Rough figures, taken from calculations and perturbed at random

With approximate HSE06, we obtain for the nearest-neighbour configuration of Si occupying one In site and one C atom in place of a host O atom in bixbyite In2O3 (remark: C_O–Si_In(+3) has rearranged away from the named sites; at or just beyond a band edge in HSE06) a ε(+3/0) referenced to the valence band edge of 3.41 eV.

Calculations on tungsten on the hafnium site beside calcium in place of one hafnium atom in monoclinic HfO2 with approximate HSE06 (remark: the host may rearrange around Ca_Hf–W_Hf(+3); the host may rearrange around Ca_Hf–W_Hf(+2)) yield a +3/+2 level, VBM-referenced of 0.56 eV.

With approximate HSE06, we obtain for a nearest-neighbor pair of the O vacancy and Sr in place of one Zr atom in monoclinic ZrO2 a -1/-2 level, VBM-referenced of 4.87 eV.

With approximate HSE06, we obtain for a vacancy left by a missing Si atom paired with F on the O sublattice at nearest-neighbour distance in α-quartz SiO2 (space group P3221) a ε(-1/-2) referenced to the valence band edge of 4.55 eV.